Estimated by a model fitted to DFT

{"formula": "molybdenum mononitride (10-10) (P6₃mc)/praseodymium scandate (101) (Pnma) stack", "xc": "surrogate r2SCAN+rVV10", "remark": "this method failed a lab check: work of separation", "ideal work of separation [J m-2]": 2.04}
{"formula": "LiAlSi(110) (F-43m)/strontium fluoride (110) (Fm-3m) stack", "xc": "surrogate r2SCAN+rVV10", "ideal work of separation [J m-2]": 0.98}
{"formula": "ditungsten boride (101) (I4/mcm)/germanium(100) (Fd-3m) stack", "xc": "surrogate r2SCAN+rVV10", "remark": "this method failed a lab check: work of separation", "ideal work of separation [J m-2]": 3.24}
{"formula": "Pt₂B(0001) (P6₃/mmc)/Y₅Si₃(0001) (P6₃/mcm) stack", "xc": "surrogate r2SCAN+rVV10", "ideal work of separation [J m-2]": 3.04}